{"compound": "rhombohedral Ag6Cu7", "space_group": "R-3m", "method": "ML-DFT-r2SCAN", "plasma energy [eV]": 6.57}
{"compound": "cubic BaNbCr3", "space_group": "Pm-3m", "method": "ML-DFT-r2SCAN", "plasma energy [eV]": 2.82}